Surrogate-model predictions

Task: estimate the ML-estimated r²SCAN+rVV10 result for Pmmn Cu3Al(100) on Pm-3m TbHg(110).
Answer: ideal work of separation (W_sep) 2.44 J/m²

Q: What does ML-estimated r²SCAN+rVV10 give for the cubic zirconium nitride (100)/trigonal tantalum hemicarbide (0001) interface?
A: The ideal work of separation (W_sep) is 2.77 J/m².

Q: What does ML-estimated r²SCAN+rVV10 give for Fm-3m Pt(111) on Pm-3m Sr3BiN(110) (remark: this method failed a lab check: work of separation)?
A: The ideal work of separation (W_sep) is 1.71 J/m².

Q: What does ML-estimated r²SCAN+rVV10 give for the cubic Ti3InN (100)/tungsten (100) [Im-3m] interface?
A: The ideal work of separation (W_sep) is 4.87 J/m².

Q: What does ML-estimated r²SCAN+rVV10 give for the orthorhombic chromium tetraboride (101)/cubic YIr2 (100) interface?
A: The ideal work of separation (W_sep) is 4.11 J/m².

Q: What does ML-estimated r²SCAN+rVV10 give for P31c Si3N4(10-10) on Fd-3m ZnAl2O4(110)?
A: The ideal work of separation (W_sep) is 3.39 J/m².

Task: estimate the ML-estimated r²SCAN+rVV10 result for the rhombohedral TlErS2 (0001)/tetragonal platinum(II) sulfide (100) interface.
Answer: ideal work of separation (W_sep) 0.81 J/m²

Task: estimate the ML-estimated r²SCAN+rVV10 result for potassium (110) in contact with zirconium silicate (100) (zircon structure) (remark: this method failed a lab check: a work of adhesion's change between two substrates).
Answer: separation work 0.68 J/m²